Surrogate-model predictions for possibly hypothetical materials.

## NaBi4Rh2O4F9 (Cmc2_1, No. 36)
ML-HSEsol results
estimated VBM–CBM gap: 2.60 eV